Values estimated by a neural network for real and hypothetical materials (not first-principles results).

compound	symmetry	system	method	result
(0001) CeO6PtRa2 surface	P-3m1	-	ML-r2SCAN	surface energy per unit area 0.9 J m-2
Mg4V2O9	P-3c1	(10-14) surface	ML-r2SCAN+U	E_vac − E_VBM 6.7 eV